Calculated results with some random noise added

Compound	Symmetry	System	Theory	Migration barrier (within the (0 0 1) plane) [eV]
BeO	P63mc	Pt interstitial in charge state 0, wurtzite	approximate r2SCAN	1.19